Estimated by a model fitted to DFT

Compound  Method  Remark  Work of separation [J/m²]
cubic TaIr3(100)/tetragonal bismuth oxyiodide (001) junction  ML-predicted r2SCAN+rVV10  this method failed a lab check: work of separation  1.09
palladium(001)/scandium disilicate (110)  ML-predicted r2SCAN+rVV10  this method failed a lab check: a work of adhesion's change between two substrates  0.98
P-31c Ti3O(0001) on P63/mmc Hf2S(0001)  ML-predicted r2SCAN+rVV10  -  3.97
P-3m1 AgScSe2(10-10) on Pmn21 Cu2MgSiSe4(010)  ML-predicted r2SCAN+rVV10  -  0.65
Pm-3m VIr3(110) on R-3m YOF(0001)  ML-predicted r2SCAN+rVV10  this method failed a lab check: work of separation  0.7
tetragonal Hf2Ge(112)/hexagonal vanadium aluminum carbide (0001) junction  ML-predicted r2SCAN+rVV10  -  4.12
β-ThCl4(101)/cubic rubidium oxide (110) junction  ML-predicted r2SCAN+rVV10  -  0.54
I41/amd ScPO4(100) on Fm-3m K2SiF6(111)  ML-predicted r2SCAN+rVV10  -  0.3
trigonal silica(01-11)/half-Heusler ZrCoBi(110) junction  ML-predicted r2SCAN+rVV10  -  1.69
cubic silicon(111)/orthorhombic YCuS2(001) junction  ML-predicted r2SCAN+rVV10  -  1.25
tetragonal Pt3Ge(112)/cubic calcium(110) junction  ML-predicted r2SCAN+rVV10  -  3.85
orthorhombic BaPdS2(010)/hexagonal InGaO3(0001) junction  ML-predicted r2SCAN+rVV10  -  0.79
orthorhombic YGe3(010)/hexagonal vanadium aluminum carbide (0001) junction  ML-predicted r2SCAN+rVV10  -  4.1
titanium disilicide (001) [Cmcm]/trigonal silver subfluoride (10-10) junction  ML-predicted r2SCAN+rVV10  -  2.21
rutile iridium oxide (101)/hexagonal cadmium selenide (10-10) junction  ML-predicted r2SCAN+rVV10  this method failed a lab check: work of separation  0.9
Sn(100) on N-ended TaN(10−12) (tungsten carbide structure)  ML-predicted r2SCAN+rVV10  this method has passed no lab check, and failed one on pairs that react  1.24
cubic yttrium dihydride (111)/CaCu5-type ThIr5(0001) junction  ML-predicted r2SCAN+rVV10  -  3.41
Pnnm CrB4(100) on I-4 ZnIn2Se4(001)  ML-predicted r2SCAN+rVV10  this method failed a lab check: work of separation  2.64
P6/mmm LaZn5(11-21) on I4/mmm Ba2ZnN2(101)  ML-predicted r2SCAN+rVV10  this method failed a lab check: work of separation  1.26
tetragonal copper indium sulfide (110)/cubic magnesium germanide (110) junction  ML-predicted r2SCAN+rVV10  -  1.03
P63/mmc Dy(10-11) on I4/mcm CoSn2(101)  ML-predicted r2SCAN+rVV10  -  2.44
fcc platinum(100)/orthorhombic cobalt sulfarsenide (010) junction  ML-predicted r2SCAN+rVV10  this method failed a lab check: work of separation  2.66
cubic scandium arsenide (100)/β-BeO2H2(011) junction  ML-predicted r2SCAN+rVV10  this method failed a lab check: work of separation  0.64
α-W(111)/hexagonal scandium oxysulfide (0001) junction  ML-predicted r2SCAN+rVV10  this method failed a lab check: work of separation  1.47